Within ML-DFT-r2SCAN, (Zr,Ag)Ox-inserted amorphous SiO2/HfO2 (inserted cations: 75% Zr, 25% Ag) (remark: a learned potential made the glass; this method failed a lab check; the HfO2 is largely crystalline) is found to have a ΔVth of -0.425 V.